Surrogate-model predictions

alpha-Al2O3 (R-3c), C on Al's site next to Li on Al's site
functional: ML-HSE06
Eb (neutral pair from neutral constituents, > 0 is attractive): 5.2 eV

hafnium zirconium oxide HfZrO4 (#7), Be substituting for Zr neighboring La substituting for Hf (Be_Zr–La_Hf), ordered mixed crystal
functional: ML-estimated HSE06
Eb ((Be_Zr–La_Hf)[1+] formed from Be_Zr[1+] + La_Hf[0], > 0 is attractive): 1.68 eV

InGaZnO4 (P2/m), interstitial H next to interstitial Mn, an ordered alloy
functional: ML-predicted HSE06
Eb ((H_i–Mn_i)[3+] formed from H_i[1+] + Mn_i[2+], > 0 is attractive): -0.48 eV

bixbyite In2O3, Fe at an interstitial site neighboring H at an interstitial site (Fe_i–H_i)
functional: estimated HSE06
Eb (neutral pair from neutral constituents, > 0 is attractive): 0.28 eV

cubic BAs (F-43m), As on B's site next to Sc on B's site
functional: ML-estimated HSE06
Eb (p-type limit, EF = Ev, > 0 is attractive): 0.07 eV

zinc-blende GaAs (F-43m), Ge on Ga's site next to interstitial H
functional: ML-HSE06
Eb ((Ge_Ga–H_i)[0] formed from Ge_Ga[1+] + H_i[1−], > 0 is attractive): 0.75 eV

zircon-type HfSiO4, As substituting for Hf neighboring H at an interstitial site (As_Hf–H_i)
functional: surrogate HSE06
Eb (EF = Ev + Eg/2, > 0 is attractive): 1.57 eV

monoclinic HfO2 (#14), Mn substituting for Hf neighboring Sr substituting for Hf (Mn_Hf–Sr_Hf)
functional: ML-estimated HSE06
Eb ((Mn_Hf–Sr_Hf)[2−] formed from Mn_Hf[0] + Sr_Hf[2−], > 0 is attractive): 0.48 eV

4H-SiC, Ti substituting for Si neighboring Li at an interstitial site (Ti_Si–Li_i)
functional: surrogate HSE06
Eb (p-type limit, EF = Ev, > 0 is attractive): 0.48 eV

diamond cubic Si, substitutional N neighboring substitutional Pd (N_Si–Pd_Si)
functional: ML-HSE06
Eb ((N_Si–Pd_Si)[1+] formed from N_Si[1+] + Pd_Si[0], > 0 is attractive): 1.5 eV

B1 MgO, S substituting for O neighboring K at an interstitial site (S_O–K_i)
functional: ML-estimated HSE06
Eb (neutral pair from neutral constituents, > 0 is attractive): 0.12 eV

baddeleyite (ZrO2), Y substituting for Zr neighboring Cl at an interstitial site (Y_Zr–Cl_i)
functional: estimated HSE06
Eb ((Y_Zr–Cl_i)[0] formed from Y_Zr[1−] + Cl_i[1+], > 0 is attractive): 0.58 eV

beta-Ga2O3 (#12), Cr at an interstitial site neighboring Li at an interstitial site (Cr_i–Li_i)
functional: ML-predicted HSE06
Eb (n-type limit, EF = Ec, > 0 is attractive): 0.3 eV

diamond-cubic Ge (#227), vacancy neighboring Cu at an interstitial site (V_Ge–Cu_i)
functional: surrogate HSE06
Eb ((V_Ge–Cu_i)[2−] formed from V_Ge[3−] + Cu_i[1+], > 0 is attractive): 1.54 eV

rhombohedral LaAlO3, Se substituting for O neighboring Y substituting for Al (Se_O–Y_Al)
functional: surrogate HSE06
Eb (p-type limit, EF = Ev, > 0 is attractive): 0.51 eV

hexagonal La2O3 (#164), N substituting for O neighboring Be at an interstitial site (N_O–Be_i)
functional: ML-HSE06
Eb ((N_O–Be_i)[1−] formed from N_O[1−] + Be_i[0], > 0 is attractive): 0.29 eV

wurtzite ZnO, F substituting for O neighboring Si substituting for Zn (F_O–Si_Zn)
functional: ML-HSE06
Eb (neutral pair from neutral constituents, > 0 is attractive): -1.35 eV

wurtzite AlN, Li substituting for Al neighboring a native N interstitial (Li_Al–N_i)
functional: ML-predicted HSE06
Eb (n-type limit, EF = Ec, > 0 is attractive): -1.94 eV

alpha-quartz GeO2 (#152), S substituting for O neighboring Fe at an interstitial site (S_O–Fe_i)
functional: estimated HSE06
Eb (neutral pair from neutral constituents, > 0 is attractive): 0.23 eV

wurtzite GaN, Fe substituting for Ga neighboring Na substituting for Ga (Fe_Ga–Na_Ga)
functional: ML-estimated HSE06
Eb ((Fe_Ga–Na_Ga)[0] formed from Fe_Ga[0] + Na_Ga[0], > 0 is attractive): 0.4 eV

c-BN, Hf substituting for B neighboring O substituting for N (Hf_B–O_N)
functional: ML-estimated HSE06
Eb ((Hf_B–O_N)[1+] formed from Hf_B[0] + O_N[1+], > 0 is attractive): 1.34 eV

CuAu-I ordered InGaAs2, Be at an interstitial site neighboring vanadium at an interstitial site, ordered mixed crystal
functional: ML-HSE06
Eb (p-type limit, EF = Ev, > 0 is attractive): -0.77 eV

tetragonal SrTiO3 (#140), As substituting for O neighboring Te substituting for O (As_O–Te_O)
functional: estimated HSE06
Eb ((As_O–Te_O)[1+] formed from As_O[1+] + Te_O[0], > 0 is attractive): 0.6 eV

diamond (C), substitutional S neighboring Co at an interstitial site (S_C–Co_i)
functional: ML-estimated HSE06
Eb (EF = Ev + Eg/2, > 0 is attractive): 0.25 eV